Crystal & Symmetry & System & Functional & Result \\
\hline
triclinic CaBe₂Fe₂P₅O₁₈ & No. 2 & - & ML-r²SCAN+U & shear modulus μ 52 GPa \\
tetragonal ZnTiMoO₆ (112) surface & No. 113 & - & ML-r2SCAN & IP 7.61 eV \\
hexagonal La₃CuGeSe₇ & No. 173 & Cuᵢ diffusion, ion charge: 1, path: the easiest & ML-r²SCAN+rVV10 on a learned potential's paths & diffusion barrier 0.25 eV \\
hexagonal LaPdTe & No. 187 & - & ML-r²SCAN+rVV10 & predicted band gap Eg 0.00 eV \\
cubic NaBi₂Sb₃O₁₁ & No. 201 & - & ML-r²SCANh & static dielectric constant ε0 18.9 \\
orthorhombic NGeBr (010) surface & No. 19 & - & ML-r²SCAN+rVV10 & IP 7.07 eV \\
monoclinic Lu₁₅YO₂₄ & No. 5 & - & ML-HSE06 & ε_inf 3.61 \\
monoclinic Na₃BeClF₁₀ & No. 14 & - & ML-r2SCAN & valence-band hole effective mass 29.9 m_e \\